{"formula": "VTe2/single-layer HfSe2 contact", "xc": "ML-r²SCAN+rVV10", "unrelaxed work of separation W_sep [J/m²]": 0.27}
{"formula": "monolayer Bi2Te3 on 1T-TaS2", "xc": "ML-r²SCAN+rVV10", "unrelaxed work of separation W_sep [J/m²]": 0.28}
{"formula": "Ru(10-11)/single-layer HfS2 contact", "xc": "ML-r²SCAN+rVV10", "unrelaxed work of separation W_sep [J/m²]": 1.88}
{"formula": "VN(100)/single-layer MoSi2N4 contact", "xc": "ML-r²SCAN+rVV10", "unrelaxed work of separation W_sep [J/m²]": 0.44}
{"formula": "Ta2Se/single-layer MoSi2N4 contact", "xc": "ML-r²SCAN+rVV10", "unrelaxed work of separation W_sep [J/m²]": 0.34}
{"formula": "NbN(100)/single-layer GaTe contact", "xc": "ML-r²SCAN+rVV10", "unrelaxed work of separation W_sep [J/m²]": 0.86}
{"formula": "monolayer α-In2Se3 (tetrahedral In down) on TiN(110)", "xc": "ML-r²SCAN+rVV10", "unrelaxed work of separation W_sep [J/m²]": 2.77}
{"formula": "Pb(110)/single-layer SnS contact", "xc": "ML-r²SCAN+rVV10", "unrelaxed work of separation W_sep [J/m²]": 0.48}
{"formula": "Ru(10-11)/single-layer GeSe contact", "xc": "ML-r²SCAN+rVV10", "unrelaxed work of separation W_sep [J/m²]": 3.70}
{"formula": "Au(110)/single-layer WSe2 contact", "xc": "ML-r²SCAN+rVV10", "unrelaxed work of separation W_sep [J/m²]": 0.75}
{"formula": "TaSe2/single-layer GeS contact", "xc": "ML-r²SCAN+rVV10", "unrelaxed work of separation W_sep [J/m²]": 0.33}
{"formula": "Sb(0001)/single-layer PtS2 contact", "xc": "ML-r²SCAN+rVV10", "unrelaxed work of separation W_sep [J/m²]": 0.26}
{"formula": "Sn(101)/single-layer PtTe2 contact", "xc": "ML-r²SCAN+rVV10", "unrelaxed work of separation W_sep [J/m²]": 0.53}
{"formula": "monolayer WSe2 on PtTe", "xc": "ML-r²SCAN+rVV10", "unrelaxed work of separation W_sep [J/m²]": 0.33}
{"formula": "monolayer GaSe on TiN(110)", "xc": "ML-r²SCAN+rVV10", "unrelaxed work of separation W_sep [J/m²]": 1.57}
{"formula": "monolayer PdSe2 on Cd(0001)", "xc": "ML-r²SCAN+rVV10", "unrelaxed work of separation W_sep [J/m²]": 0.52}
{"formula": "monolayer MoSe2 on VTe2", "xc": "ML-r²SCAN+rVV10", "unrelaxed work of separation W_sep [J/m²]": 0.30}
{"formula": "TaS2/single-layer MoSi2N4 contact", "xc": "ML-r²SCAN+rVV10", "unrelaxed work of separation W_sep [J/m²]": 0.32}
{"formula": "Sb(01-12)/single-layer Bi2Se3 contact", "xc": "ML-r²SCAN+rVV10", "unrelaxed work of separation W_sep [J/m²]": 0.34}
{"formula": "VTe2/single-layer WSi2N4 contact", "xc": "ML-r²SCAN+rVV10", "unrelaxed work of separation W_sep [J/m²]": 0.29}
{"formula": "monolayer SnS2 on IrO2(110)", "xc": "ML-r²SCAN+rVV10", "unrelaxed work of separation W_sep [J/m²]": 0.40}
{"formula": "Cu(110)/single-layer SnS2 contact", "xc": "ML-r²SCAN+rVV10", "unrelaxed work of separation W_sep [J/m²]": 4.36}
{"formula": "monolayer GaTe on Y(0001)", "xc": "ML-r²SCAN+rVV10", "unrelaxed work of separation W_sep [J/m²]": 3.02}
{"formula": "IrTe2/single-layer HfSe2 contact", "xc": "ML-r²SCAN+rVV10", "unrelaxed work of separation W_sep [J/m²]": 0.28}